Surrogate-model predictions

rutile SnO2 (P42/mnm), Ag-on-Sn substitution and the Li_Sn substitutional defect side by side | surrogate HSE06 (remark: shallow levels aren't counted) | 0/-1 transition level relative to the CBM (downward) 1.77 eV